Machine-learning estimates, not calculations

compound & functional & remark & result \\
\hline
cubic LaTe(100) grown on hexagonal MoP(10-11) & ML-estimated r²SCAN+rVV10 & - & interface separation energy 2 J m-2 \\
Ti(0001)/TiO2(001) (brookite structure) stack & ML-estimated r²SCAN+rVV10 & this method failed a lab check: a work of adhesion's change between two substrates & work of interfacial separation per unit area 3.55 J m-2 \\
Ba(110) on VN(001) (rock salt structure) & ML-estimated r²SCAN+rVV10 & this method has passed no lab check, and failed one on pairs that react & work of interfacial separation per unit area 1.33 J m-2 \\
cubic ThSe(100) grown on cubic V(110) & ML-estimated r²SCAN+rVV10 & - & interface separation energy 2.44 J m-2 \\
cubic TiRu(100) grown on orthorhombic Rb2Se3(010) & ML-estimated r²SCAN+rVV10 & this method failed a lab check: work of separation & interface separation energy 2.18 J m-2 \\
Rh(001)/B-terminated Mo2B(001) (CuAl2 structure) stack & ML-estimated r²SCAN+rVV10 & this method has passed no lab check, and failed one on pairs that react & work of interfacial separation per unit area 5.4 J m-2 \\
cubic NdB6(111) grown on rhombohedral Th3N4(0001) & ML-estimated r²SCAN+rVV10 & this method failed a lab check: work of separation & interface separation energy 1.46 J m-2 \\
tetragonal FePt(101) grown on monoclinic TiO(001) & ML-estimated r²SCAN+rVV10 & - & interface separation energy 3.06 J m-2 \\
tetragonal Pt2Si(101) grown on orthorhombic Ge2ON2(010) & ML-estimated r²SCAN+rVV10 & this method failed a lab check: work of separation & interface separation energy 1.95 J m-2 \\
tetragonal Nb3Si(110) grown on orthorhombic YAlO3(001) & ML-estimated r²SCAN+rVV10 & this method failed a lab check: work of separation & interface separation energy 2.1 J m-2 \\
orthorhombic InI(010) grown on trigonal CdAs2O6(10-10) & ML-estimated r²SCAN+rVV10 & - & interface separation energy 0.75 J m-2 \\
tetragonal ZrO2(100) grown on orthorhombic CaPtO3(110) & ML-estimated r²SCAN+rVV10 & - & interface separation energy 2.68 J m-2 \\
hexagonal MoC(10-10) grown on hexagonal MoS2(0001) & ML-estimated r²SCAN+rVV10 & this method failed a lab check: work of separation & interface separation energy 0.65 J m-2 \\
trigonal Mg4Ta2O9(0001) grown on rhombohedral Bi2Te3(0001) & ML-estimated r²SCAN+rVV10 & - & interface separation energy 0.41 J m-2 \\
orthorhombic ZnCl2(010) grown on tetragonal KGa3(112) & ML-estimated r²SCAN+rVV10 & - & interface separation energy 0.77 J m-2 \\